BaSrYBiO6 (P222, no. 16); ML-r²SCAN; CB1–CB2 separation 0.17 eV
Sb12WO33 (P1, no. 1); ML-r²SCAN; CB1–CB2 separation 1.70 eV
BaMoON2 (C2221, no. 20); ML-r²SCAN; CB1–CB2 separation 0.20 eV
Tl2Cu2SnS4 (C2/m); ML-r²SCAN; CB1–CB2 separation 1.24 eV
Sm2O3 (R-3c, no. 167); ML-r²SCAN; CB1–CB2 separation 0.74 eV
C10H8CdSr2I2N2 (P21/c, no. 14); ML-r2SCAN+rVV10; CB1–CB2 separation 0.02 eV
Fr3Rh2Br9 (P-3m1); ML-r2SCAN+rVV10; CB1–CB2 separation 0.12 eV
CaTiTa2O8 (P-3, no. 147); ML-r²SCAN; CB1–CB2 separation 0.05 eV
SrAgCuS2 (Cmme, no. 67); ML-r2SCAN+rVV10; CB1–CB2 separation 0.25 eV
MgZn7O8 (F-43m, no. 216); ML-r2SCAN+rVV10; CB1–CB2 separation 3.98 eV
LiW2AsO8 (Imm2, no. 44); ML-r²SCAN; CB1–CB2 separation 0.35 eV
Pd2B2TeS3 (C2, no. 5); ML-r²SCAN; CB1–CB2 separation 0.65 eV
TlSbO3 (R-3c); ML-r²SCAN; CB1–CB2 separation 0.97 eV
C28H26Na2N6S4 (P21/c, no. 14); ML-r2SCAN+rVV10; CB1–CB2 separation 0.00 eV
CrSiTeO8 (C2221, no. 20); ML-r²SCAN; CB1–CB2 separation 0.02 eV
Ag2SnGeAs6S13 (P4/nmm, no. 129); ML-r2SCAN+rVV10; CB1–CB2 separation 0.03 eV
AuGa5O8 (C2, no. 5); ML-r2SCAN+rVV10; CB1–CB2 separation 3.05 eV
Ba2SrSc4In2Se12 (P21/c, no. 14); ML-r²SCAN; CB1–CB2 separation 0.00 eV
Rb2NaBiF6 (P21/c, no. 14); ML-r²SCAN; CB1–CB2 separation 0.02 eV
NpTl5SiO8 (Cc); ML-r²SCAN; CB1–CB2 separation 0.12 eV
Mg2ZnPbS4 (Aea2, no. 41); ML-r²SCAN; CB1–CB2 separation 0.25 eV
C7H4OCl2 (P21/m, no. 11); ML-r2SCAN+rVV10; CB1–CB2 separation 0.03 eV
SrSc2Se4 (Pnma, no. 62); ML-r2SCAN+rVV10; CB1–CB2 separation 0.11 eV
Rb3Ac3Sn5S24 (C2/m, no. 12); ML-r2SCAN+rVV10; CB1–CB2 separation 0.10 eV